Estimates for ideal, clean interfaces

P63/mmc Mg(10-10) on R-3 CaSnF6(11-20) was studied in ML-predicted r²SCAN+rVV10 (remark: this method failed a lab check: work of separation), where its work of separation W_sep equals 2.4 J/m2. MnSb(10-11) with a TaSi2(10-11) overlayer was studied in ML-predicted r²SCAN+rVV10, where its work of separation W_sep equals 2.5 J/m2. Within ML-predicted r²SCAN+rVV10, SrBi2O4(100) with a PtAs2(110) overlayer is found to have a work of separation W_sep of 0.5 J/m2. Within ML-predicted r²SCAN+rVV10, hexagonal NbN(10-10) with a Gd2BiO2(101) overlayer is found to have a work of separation W_sep of 1.4 J/m2. Within ML-predicted r²SCAN+rVV10, ZrGe2(001) with a CuAl2(211) overlayer is found to have a work of separation W_sep of 2.1 J/m2. Within ML-predicted r²SCAN+rVV10, V3Sb(111) with an Au(100) overlayer is found to have a work of separation W_sep of 3.3 J/m2. ThOTe(001) with a cubic GeTe(110) overlayer was studied in ML-predicted r²SCAN+rVV10, where its work of separation W_sep equals 0.4 J/m2. Cs2O(10-14) with a Sn(100) overlayer was studied in ML-predicted r²SCAN+rVV10 (remark: this method failed a lab check: work of separation), where its work of separation W_sep equals 0.5 J/m2. monoclinic Ga2O3(100) with a RbGeI3(100) overlayer was studied in ML-predicted r²SCAN+rVV10, where its work of separation W_sep equals 0.3 J/m2. I4/mmm Y2BiO2(103) on Cmcm ScGe(010) was studied in ML-predicted r²SCAN+rVV10, where its work of separation W_sep equals 1.4 J/m2. Within ML-predicted r²SCAN+rVV10, MgTiO3(01-12) with a CaNb2O6(010) overlayer is found to have a work of separation W_sep of 1.8 J/m2. Within ML-predicted r²SCAN+rVV10, C2/m Nb2Se(001) on I4/mmm Ca4Bi2O(001) (remark: this method failed a lab check: work of separation) is found to have a work of separation W_sep of 0.7 J/m2. Ti3SiC2(0001) with a Cu(111) overlayer was studied in ML-predicted r²SCAN+rVV10, where its work of separation W_sep equals 4.2 J/m2. K3Sb(10-10) with a Tl2PtCl6(111) overlayer was studied in ML-predicted r²SCAN+rVV10, where its work of separation W_sep equals 0.6 J/m2. Within ML-predicted r²SCAN+rVV10, CaTe(100) with a Ti3AlC(100) overlayer (remark: this method failed a lab check: work of separation) is found to have a work of separation W_sep of 1 J/m2. Within ML-predicted r²SCAN+rVV10, Im-3m W(110) on R-3m PdCoO2(01-12) is found to have a work of separation W_sep of 3.8 J/m2. SiO2(101) [P41212] with a MoSi2(101) overlayer was studied in ML-predicted r²SCAN+rVV10 (remark: this method failed a lab check: work of separation), where its work of separation W_sep equals 2.3 J/m2. Os(0001) on Ta3N5(011) (pseudobrookite structure) was studied in ML-predicted r²SCAN+rVV10 (remark: this method failed its lab check), where its work of separation W_sep equals 2 J/m2. Ca-terminated CaTiO3(010) covered by Au(001) was studied in ML-predicted r²SCAN+rVV10 (remark: this method failed a lab check: a work of adhesion's change between two substrates), where its work of separation W_sep equals 0.9 J/m2. Within ML-predicted r²SCAN+rVV10, Bi2Ir2O7(100) with a Ta3Al2C(100) overlayer is found to have a work of separation W_sep of 4.9 J/m2. Within ML-predicted r²SCAN+rVV10, HoMg(100) with a Cs(100) overlayer is found to have a work of separation W_sep of 0.6 J/m2. Within ML-predicted r²SCAN+rVV10, cubic ZnS(110) with a CdP2(110) overlayer is found to have a work of separation W_sep of 0.5 J/m2. Within ML-predicted r²SCAN+rVV10, SrSe(100) with a CsPbCl3(100) overlayer is found to have a work of separation W_sep of 0.5 J/m2. Within ML-predicted r²SCAN+rVV10, V5Si3(100) with a Pt2Si3(0001) overlayer is found to have a work of separation W_sep of 4.3 J/m2.